Estimates for ideal, clean interfaces

Crystal; Method; Work of separation [J/m²]
C40 NbGe₂(10-10) grown on C15 MgCu₂(100); ML-estimated r²SCAN+rVV10; 2.66